Crystal, Symmetry, Case, Functional, Remark, Result
Pb3YMg8Se8O32, No. 143, -, ML-PBE0, -, predicted E_gap 2.1 eV
film of Cu3Au(111) on NaTaO3(001), -, -, ML-r2SCAN+rVV10 with HSE06 band edges, -, ΦBn 0.3 eV
non-crystalline Ge23Sb6Se71 (at.%), -, -, ML-r2SCAN with HSE06's shift, a learned potential made the glass; this method failed a lab check, predicted Tauc band gap 1.7 eV
V2NbMg6N9, No. 2, -, ML-r2SCAN meta-GGA, -, predicted E_gap 1.8 eV
Cr(110) on LiNbO3(11−20) (lithium niobate structure), -, -, ML-r2SCAN+rVV10, this method failed a lab check, W_sep 2.1 J m-2
Ag2N4H12MoO4, No. 114, -, ML-r2SCAN+rVV10, -, electron effective mass 2.6 m_e
amorphous Hf44B42P14 oxide, -, -, ML-r2SCAN with HSE06's shift, a learned potential made the glass; this method failed a lab check, predicted Tauc band gap 6.1 eV
"non-crystalline HfO2–SiO2–Al2O3 (54.7 mol% HfO2, 33.5 mol% SiO2, 11.7 mol% Al2O3)", -, -, ML-r2SCAN+rVV10, a learned potential made the glass, energy of formation -3.4 eV per atom
Lu2Sr5P3ClO16, No. 148, -, ML-r2SCAN meta-GGA, -, hole effective mass mh* 8 m_e
LiAlSi, F-43m, -, ML-r2SCAN meta-GGA, without LO-TO splitting, highest optical phonon frequency at Γ 386 1/cm
R-3c RhF3(01-12) on Fm-3m BaO(100), -, -, ML-r2SCAN+rVV10, this method failed a lab check, W_sep 1.2 J m-2
perovskite CoInO3, No. 62, Co-on-In antisite (Co_In), ML-r2SCAN with HSE06 band edges, further charges may be stable, (0/−) acceptor level above the valence band 1.9 eV